Machine-learning estimates for real and hypothetical materials

* amorphous Si–Zr–Hf–O (13 at.% Si, 11 at.% Zr, 9.3 at.% Hf and 66.7 at.% O): ML-r2SCAN+rVV10 (remark: a learned potential made the glass) density 5.20 g/cm³
* amorphous GeSbTeSe (atomic ratio Ge:Sb:Te:Se = 23:5:60:12): ML-r2SCAN+rVV10 (remark: a learned potential made the glass) density 5.31 g/cm³
* H3 O8 P1 Rb2 S1 (#7): ML-DFT-r2SCAN static dielectric constant 5.61
* junction between PbSn$_{0.5}$Ti$_{0.5}$O$_{3}$ and Sr$_{0.5}$Pb$_{0.5}$Hf$_{0.75}$Ge$_{0.25}$O$_{3}$, coherently strained to (001)-oriented PbSnO$_{3}$: an ML model of a dielectric-dependent hybrid+SOC (remark: this method failed a lab check) electron barrier from the first layer into the second 1.14 eV
* NaUO3Br (P21/m): ML-r2SCAN+rVV10 electron effective mass 22.3 m_e
* junction between Hg$_{0.1875}$Zn$_{0.8125}$S$_{0.9375}$Se$_{0.0625}$ and In$_{0.5}$Al$_{0.125}$Ga$_{0.375}$As$_{0.6875}$P$_{0.3125}$, coherently strained to (110)-oriented InP: ML-HSE06+SOC (remark: this method failed a lab check) electron barrier from the first layer into the second 0.17 eV
* In0.5625Al0.4375As0.9375P0.0625/Al0.25Ga0.75P0.25Sb0.75 on InP(110): ML-HSE06+SOC (remark: this method failed a lab check) electron barrier from the first layer into the second 0.40 eV
* WIrAl (Cmcm), (130) surface: ML-DFT-r2SCAN surface energy 2.58 J/m2
* amorphous Al–Si–Sr–Zr–O (23.9 at.% Al, 6.3 at.% Si, 5.5 at.% Sr, 3.5 at.% Zr and 60.9 at.% O): ML-r2SCAN+rVV10 (remark: a learned potential made the glass) formation energy -3.25 eV/atom
* Mg0.125Zn0.875O/GaN on In0.3125Ga0.6875N(0001): ML-HSE06+SOC (remark: this method failed a lab check) electron barrier from the first layer into the second 0.06 eV
* C3 Cs3 O6 Pr1 (#160): ML-DFT-r2SCAN bulk modulus 31.6 GPa
* Al-terminated LiAlO$_{2}$(101)/Pd(001) interface: ML-r2SCAN+rVV10 with HSE06 band edges electron barrier 3.73 eV